Machine-learning estimates, not calculations

Calculations on rhombohedral La4Ti3O12(01-12) with an orthorhombic SiS2(100) overlayer with ML-predicted r²SCAN+rVV10 yield a work of separation of 0.25 J m⁻².
Calculations on cubic BAs(100) with a monoclinic MgWO4(010) overlayer with ML-predicted r²SCAN+rVV10 yield a work of separation of 0.98 J m⁻².
Calculations on Pm-3m ZrRh3(100) on I4/mmm Ba3In2O6(001) with ML-predicted r²SCAN+rVV10 (remark: this method failed a lab check: work of separation) yield a work of separation of 1.68 J m⁻².
With ML-predicted r²SCAN+rVV10, we obtain for tetragonal AlInAs2(100) [zincblende (110)] with a tetragonal AgAlSe2(101) overlayer a work of separation of 0.55 J m⁻².
Calculations on rhombohedral Sb(0001) with a body-centered cubic K(111) overlayer with ML-predicted r²SCAN+rVV10 yield a work of separation of 0.72 J m⁻².
With ML-predicted r²SCAN+rVV10, we obtain for tetragonal Mo5Si3(100) with a body-centered cubic V(100) overlayer a work of separation of 4.88 J m⁻².
Calculations on I41/amd Sn(100) on P6/mmm ThNi2(10-10) with ML-predicted r²SCAN+rVV10 yield a work of separation of 2.75 J m⁻².
With ML-predicted r²SCAN+rVV10, we obtain for rhombohedral RbNdS2(10-11) with a tetragonal WSi2(110) overlayer (remark: this method failed a lab check: work of separation) a work of separation of 0.79 J m⁻².
Calculations on orthorhombic P2O5(100) with a cubic SrO(100) overlayer with ML-predicted r²SCAN+rVV10 yield a work of separation of 0.35 J m⁻².
With ML-predicted r²SCAN+rVV10, we obtain for TiO2(110) [P42/mnm] with an orthorhombic Zr2Se(100) overlayer (remark: this method failed a lab check: work of separation) a work of separation of 1.21 J m⁻².
With ML-predicted r²SCAN+rVV10, we obtain for cubic YIr2(110) with a cubic Nb3Sn(110) overlayer a work of separation of 6.54 J m⁻².
Calculations on cubic InAs(110) with a B2 LiTl(100) overlayer with ML-predicted r²SCAN+rVV10 (remark: this method failed a lab check: work of separation) yield a work of separation of 1.11 J m⁻².
Calculations on hexagonal HfB2(10-11) with a cubic Fe(100) overlayer with ML-predicted r²SCAN+rVV10 yield a work of separation of 4.26 J m⁻².
With ML-predicted r²SCAN+rVV10, we obtain for orthorhombic SrCaSi(001) with a cubic Cu3TaS4(100) overlayer a work of separation of 1.5 J m⁻².
Calculations on Fe2P-type Pd2Si(11-21) with a cubic HoTl(100) overlayer with ML-predicted r²SCAN+rVV10 yield a work of separation of 3.18 J m⁻².
Calculations on scheelite-type SrZnF4(112) with a body-centered cubic Ta(110) overlayer with ML-predicted r²SCAN+rVV10 (remark: this method failed a lab check: work of separation) yield a work of separation of 1.43 J m⁻².
With ML-predicted r²SCAN+rVV10, we obtain for tetragonal TlInSe2(100) with an orthorhombic Nb3B4(101) overlayer (remark: this method failed a lab check: work of separation) a work of separation of 1.85 J m⁻².
Calculations on Pm-3m ScRh3(100) on P4/nmm LaCuOSe(101) with ML-predicted r²SCAN+rVV10 (remark: this method failed a lab check: work of separation) yield a work of separation of 2.09 J m⁻².
Calculations on rhombohedral HgIn(11-20) with a hexagonal Ru(0001) overlayer with ML-predicted r²SCAN+rVV10 yield a work of separation of 2.41 J m⁻².
Calculations on Fd-3m LuRh2(110) on P2/c Lu2WO6(001) with ML-predicted r²SCAN+rVV10 (remark: this method failed a lab check: work of separation) yield a work of separation of 2.57 J m⁻².
With ML-predicted r²SCAN+rVV10, we obtain for bcc Cs(110) with a cubic RuAl(110) overlayer a work of separation of 1.07 J m⁻².
Calculations on Im-3m Na(110) on Cc Cu2GeS3(010) with ML-predicted r²SCAN+rVV10 (remark: this method failed a lab check: work of separation) yield a work of separation of 1.44 J m⁻².
With ML-predicted r²SCAN+rVV10, we obtain for hexagonal Ru(10-11) with a TiAl3-type NbGa3(101) overlayer a work of separation of 4.58 J m⁻².
With ML-predicted r²SCAN+rVV10, we obtain for orthorhombic YAlO3(110) with a rhombohedral PtTe(0001) overlayer (remark: this method failed a lab check: work of separation) a work of separation of 0.46 J m⁻².
Calculations on orthorhombic SrGa2Te4(110) with a bct In(101) overlayer with ML-predicted r²SCAN+rVV10 (remark: this method failed a lab check: work of separation) yield a work of separation of 0.8 J m⁻².
With ML-predicted r²SCAN+rVV10, we obtain for tetragonal CoSn2(110) with a body-centered cubic Ta(110) overlayer a work of separation of 3.28 J m⁻².
Calculations on CsCl-type TiTc(111) with an orthorhombic AuSn4(001) overlayer with ML-predicted r²SCAN+rVV10 yield a work of separation of 3.52 J m⁻².
With ML-predicted r²SCAN+rVV10, we obtain for tetragonal Ta2B(001) with an inverse perovskite Ti3InN(100) overlayer a work of separation of 4.83 J m⁻².
With ML-predicted r²SCAN+rVV10, we obtain for orthorhombic FeAl6(100) with a cubic TiW(110) [bcc (110)] overlayer a work of separation of 3.78 J m⁻².
With ML-predicted r²SCAN+rVV10, we obtain for Pnnm NiSb2(010) on P4/mbm Mo3B2(110) a work of separation of 2.86 J m⁻².
Calculations on P-421c Pd4Se(100) on Fm-3m Pt(111) with ML-predicted r²SCAN+rVV10 yield a work of separation of 3.45 J m⁻².
With ML-predicted r²SCAN+rVV10, we obtain for rhombohedral KYS2(0001) with an orthorhombic K2PtS2(011) overlayer a work of separation of 0.51 J m⁻².